A fitted model's guesses for known or invented materials (not first-principles results)

When the (1 0 0) surface of Ca8ZnBeFe6Si16O48 (space group C2) (from the bulk band edges) is calculated with ML-r²SCAN+U, the valence band maximum below the vacuum level is 4.66 eV.

We ran ML-DFT (r2SCAN) on the (2 1 -1) surface of CuSn(BO3)2 (space group P-1) (from the bulk band edges) and found that its valence band maximum below the vacuum level is 6.98 eV.

We ran ML-hybrid DFT (HSE06) on the (1 0 -1) surface of MgLu2S4O16 (space group C2/c) (from the bulk band edges) and found that its valence band maximum below the vacuum level is 9.32 eV.

When the (101) surface of MgZn3Te2Se2 (space group I-42m) (from the bulk band edges) is calculated with ML-r²SCAN+rVV10, the valence band maximum below the vacuum level is 5.81 eV.

When the (041) surface of In2AlO4 (space group Cmcm) (from the bulk band edges) is calculated with ML-hybrid DFT (HSE06), the valence band maximum below the vacuum level is 5.31 eV.

When the (0001) surface of Ba10(PO4)6S (space group P-3) (from the bulk band edges) is calculated with ML-hybrid DFT (HSE06), the valence band maximum below the vacuum level is 4.26 eV.

When the (10-10) surface of Sr3Al3Ge2SbO14 (space group P321) (from the bulk band edges) is calculated with ML-hybrid DFT (HSE06), the valence band maximum below the vacuum level is 8.22 eV.

When the (1 1 1) surface of FeSbS4 (space group P2/m) (from the bulk band edges) is calculated with ML-hybrid DFT (HSE06), the valence band maximum below the vacuum level is 6.37 eV.

We ran ML-hybrid DFT (HSE06) on the (0 1 0) surface of SrSe3 (space group Aea2) (from the bulk band edges) and found that its valence band maximum below the vacuum level is 5.28 eV.

We ran ML-r²SCAN+U on the (11-20) surface of YWO4 (space group P6/mmm) (from the bulk band edges) and found that its valence band maximum below the vacuum level is 4.58 eV.

When the (011) surface of LaMoO4Cl (space group P21/c) (from the bulk band edges) is calculated with ML-hybrid DFT (HSE06), the valence band maximum below the vacuum level is 8.53 eV.

We ran ML-DFT (r2SCAN) on the (1 0 1) surface of AgCd2GaS4 (space group I-42m) (from the bulk band edges) and found that its valence band maximum below the vacuum level is 6.03 eV.

When the (010) surface of Sb2Pt3S8 (space group Pbam) (from the bulk band edges) is calculated with ML-hybrid DFT (HSE06), the valence band maximum below the vacuum level is 5.89 eV.

We ran ML-hybrid DFT (HSE06) on the (1 2 1) surface of C4H12Br2O10Si2V2 (space group P21/c) (from the bulk band edges) and found that its valence band maximum below the vacuum level is 7.72 eV.

We ran ML-hybrid DFT (HSE06) on the (1 0 0) surface of ScVO2(SeO3)2 (space group P21/c) (from the bulk band edges) and found that its valence band maximum below the vacuum level is 8.10 eV.

When the (1 0 1) surface of Ni5Al6O14 (space group C2/m) (from the bulk band edges) is calculated with ML-DFT (r2SCAN), the valence band maximum below the vacuum level is 5.54 eV.

We ran ML-DFT (r2SCAN) on the (1 0 1) surface of Ca2ZnO3 (space group Pnma) (from the bulk band edges) and found that its valence band maximum below the vacuum level is 4.26 eV.

When the (1 0 0) surface of GeSb5SeS8 (space group C2/m) (from the bulk band edges) is calculated with ML-hybrid DFT (HSE06), the valence band maximum below the vacuum level is 5.28 eV.

We ran ML-hybrid DFT (HSE06) on the (0 1 2) surface of LaScCl6O18 (space group Pmc21) (from the bulk band edges) and found that its valence band maximum below the vacuum level is 9.26 eV.

When the (1 0 0) surface of Bi2Al4O9 (space group Pbam) (from the bulk band edges) is calculated with ML-hybrid DFT (HSE06), the valence band maximum below the vacuum level is 5.62 eV.

We ran ML-hybrid DFT (HSE06) on the (101) surface of Bi2In4Te9 (space group P21/m) (from the bulk band edges) and found that its valence band maximum below the vacuum level is 5.15 eV.

When the (3-10) surface of Cs3Sc2AlF12 (space group P-1) (from the bulk band edges) is calculated with ML-hybrid DFT (HSE06), the valence band maximum below the vacuum level is 9.56 eV.

When the (1 0 3) surface of RbAuF4 (space group Pnma) (from the bulk band edges) is calculated with ML-hybrid DFT (HSE06), the valence band maximum below the vacuum level is 9.34 eV.

When the (1 0 -1) surface of Ca2SnS4 (space group C2/m) (from the bulk band edges) is calculated with ML-r²SCAN+rVV10, the valence band maximum below the vacuum level is 5.58 eV.

We ran ML-hybrid DFT (HSE06) on the (0 1 0) surface of CsSnS3 (space group P-1) (from the bulk band edges) and found that its valence band maximum below the vacuum level is 5.29 eV.

We ran ML-hybrid DFT (HSE06) on the (1 0 -1) surface of TlAsF4 (space group C2) (from the bulk band edges) and found that its valence band maximum below the vacuum level is 7.52 eV.

When the (0 0 1) surface of YMnF5 (space group C2/c) (from the bulk band edges) is calculated with ML-r²SCAN+U, the valence band maximum below the vacuum level is 6.53 eV.

We ran ML-hybrid DFT (HSE06) on the (01-12) surface of Ti3Au4Bi2Si2 (space group R3) (from the bulk band edges) and found that its valence band maximum below the vacuum level is 4.62 eV.

We ran ML-hybrid DFT (HSE06) on the (0 1 0) surface of Co3InS6 (space group Cmc21) (from the bulk band edges) and found that its valence band maximum below the vacuum level is 6.42 eV.

We ran ML-hybrid DFT (HSE06) on the (0 0 1) surface of AgBiMg2F8 (space group I422) (from the bulk band edges) and found that its valence band maximum below the vacuum level is 7.35 eV.

We ran ML-DFT (r2SCAN) on the (10-1) surface of Bi3Y5S12 (space group C2/m) (from the bulk band edges) and found that its valence band maximum below the vacuum level is 5.82 eV.

When the (1 0 0) surface of ZnMg2F6 (space group P42/mnm) (from the bulk band edges) is calculated with ML-hybrid DFT (HSE06), the valence band maximum below the vacuum level is 11.02 eV.